Neural-network predictions for possibly hypothetical materials.

[ML-DFT (r2SCAN)] Ta15V5Ga4C8(01-12) surface in P-3: work function = 4.12 eV
[ML-HSE06 + spin-orbit coupling] GaSb/In0.25Al0.6875Ga0.0625P on GaAs(110) (remark: this method failed a lab check): hole barrier from the first layer into the second = 1.95 eV
[ML-hybrid DFT (HSE06)] ZnBr in F-43m: electronic permittivity = 3.98
[ML-HSE06 + spin-orbit coupling] interface of Al0.3125Ga0.6875As0.625Sb0.375 with AlP, coherently strained to (001)-oriented In0.1875Ga0.8125P (remark: this method failed a lab check): hole barrier from the first layer into the second = 1.64 eV
[ML-hybrid DFT (HSE06)] MgTiNiIr in F-43m: predicted band gap = 0.00 eV
[ML-r2SCAN with hybrid band edges] 4H-SiC with an amorphous Sc0.8Sr0.2O1.4 overlayer (remark: a learned potential made the glass; this method failed a lab check): electron barrier = 0.46 eV
[ML-DFT-PBEsol] La4Au3Ge in Pmm2: energy of formation = -0.80 eV per atom
[ML-r2SCAN+rVV10] ordered In0.5Ga0.5As(001) surface in I-42d: ionization potential = 5.11 eV
[ML-DFT (r2SCAN)] amorphous SiO2/HfO2 with an oxide layer of 50% Gd and 50% Yb (remark: a learned potential made the glass; this method failed a lab check; the HfO2 is largely crystalline): threshold shift = -0.374 V
[ML-hybrid DFT (HSE06)] Mn2CrO4 in P-1, (111) surface, from the bulk band edges: ionization potential = 5.26 eV
[ML-hybrid DFT (HSE06)] SmTaO4 (samarium tantalate) in C2/c, Ta vacancy (remark: further charges may be stable; 4f levels left out): transition level above valence band (0/-1) = 2.07 eV
[ML-hybrid DFT (HSE06)] KGe3SbO9 in P-6c2: electronic permittivity = 2.73